These calculated values have been blurred a little, so none is exact

approximate HSE06 predicts that a defect pair of carbon on the gallium site and a missing gallium atom in wurtzite gallium mononitride has a (2+/+) charge transition level above the VBM of 0.03 eV.
approximate HSE06 gives Ta on Hf's site next to a vacancy of O in HfZrO4 (space group Pc) (an ordered alloy) a (+/0) charge transition level above the VBM of 4.59 eV.
approximate HSE06 gives a defect pair of hafnium on the aluminum site and hafnium on the aluminum site in theta-aluminium oxide (remark: the host may rearrange around Hf_Al–Hf_Al(-1); the host may rearrange around Hf_Al–Hf_Al(-2)) a (-/2-) charge transition level above the VBM of 5.8 eV.
approximate HSE06 gives Be on Ga's site next to Fe on Ga's site in beta-Ga2O3 (space group C2/m) a (0/-) charge transition level above the VBM of 1.19 eV.
approximate HSE06 gives a defect pair of phosphorus on the carbon site and the carbon self-interstitial in 4H-carborundum (remark: P_C–C_i(+3) has rearranged away from the named sites) a (3+/2+) charge transition level above the VBM of 0.17 eV.
approximate HSE06 predicts that a defect pair of beryllium on the aluminum site and lithium on the aluminum site in wurtzite aluminium nitride (space group P63mc, No. 186) has a (2-/3-) charge transition level above the VBM of 3.01 eV.
approximate HSE06 predicts that fluorine on the oxygen site in hexagonal lanthanum(III) oxide (space group P-3m1, No. 164) has a (+/-) charge transition level above the VBM of 4.48 eV.
approximate HSE06 predicts that a defect pair of tin on the hafnium site and a nitrogen interstitial in monoclinic hafnium dioxide has a (2+/+) charge transition level above the VBM of 2.01 eV.
approximate HSE06 predicts that a defect pair of a substitutional gold dopant and a substitutional nitrogen dopant in diamond cubic elemental silicon (remark: at or just beyond a band edge in HSE06) has a (-/2-) charge transition level above the VBM of 1.4 eV.